At the ML-r2SCAN+rVV10 with HSE06 band edges level, ML BiOBr supported on Pd(111) (remark: this method failed a lab check) shows an electron Schottky barrier of -0.18 eV.

At the ML-HSE06 hybrid DFT level, C7H7ClO4 (space group P-1) shows an estimated E_gap of 4.09 eV.

At the ML-r2SCAN meta-GGA level, Ca3Pd4Sn13 (space group Pm-3n) shows a formation energy of -0.41 eV per atom.

At the ML-r2SCAN+rVV10 with HSE06 band edges level, ML ZrS2 supported on Mo(111) (remark: this method failed a lab check) shows an electron Schottky barrier of 0.53 eV.

At the ML-r2SCAN with HSE06 band edges level, O-site N (N_O) in cadmium metavanadate (space group C2/m) (at the chemical potential limit most favorable to the defect) (remark: further charges may be stable) shows a formation energy ΔE_f with the Fermi level at the center of the bandgap of 3.70 eV.

According to an ML model of a dielectric-dependent hybrid with spin–orbit coupling, the LaScO3/LaAlxSc1−xO3 (x = 0.25) interface on Ba0.5Sr0.5TiO3(001) (remark: this method failed a lab check) has a band offset CBM(LaAl0.25Sc0.75O3) − CBM(LaScO3) of 0.06 eV.

According to ML-r2SCAN meta-GGA, amorphous aluminum barium titanium oxide (Al0.64Ba0.23Ti0.13O1.45) (remark: a learned potential made the glass) has a low-frequency dielectric constant of 10.7.

According to ML-r2SCAN+rVV10, CaSnSeS (space group Pmm2) has an electron effective mass of 0.181 m_e.